orthorhombic Ag<sub>5</sub>PdSc<sub>6</sub> (Cmmm) was studied in ML-DFT-r2SCAN, where its reflectance (dip in reflectance) equals 28.4 %.
Within ML-r²SCAN+rVV10, hexagonal Ag<sub>3</sub>Bi<sub>3</sub>GaSc (P6<sub>3</sub>/mmc) is found to have a reflectance (dip in reflectance) of 59.3 %.
tetragonal Cu<sub>8</sub>Pd<sub>4</sub>Y (I4/mmm) was studied in ML-DFT-r2SCAN, where its reflectance (dip in reflectance) equals 51.5 %.
monoclinic ordered Hf<sub>0.5</sub>Ti<sub>0.5</sub> (C2/m) was studied in ML-DFT-r2SCAN, where its reflectance (dip in reflectance) equals 55.5 %.